Estimates, from a fitted model

# ML-estimated transverse sound velocity [m/s]; ML-estimated formation energy [eV/atom]; ML-estimated thermal conductivity [W/(m K)]
SrZrAs: 2700 -1.01 7.8
GaSnTi₂: 2900 -0.47 10
B₀.₀₈Fe₁.₉₂O₃ (space group No. 229): 3900 -1.73 8
NaTeAg: 1500 -0.60 0.61
Ba₀.₉₂Ni₄Sb₈.₉₄Sn₃.₀₆: 2400 -0.32 14
Zr₁.₁₂As₀.₀₀₉Ir₀.₉₈Sb₀.₈₉₁: 2500 -1.03 8
Ca₃P₂Ti₃O₁₂ (space group No. 230): 4000 -3.19 2.2
BaRb4SO6: 1800 -2.18 0.71